{"compound": "Sm2TiO5", "space_group": "Pnma, orthorhombic", "method": "ML-r2SCAN", "κL (avg., isotopically pure, 300 K, r2SCAN-BTE) [W/(m K)]": 6.4}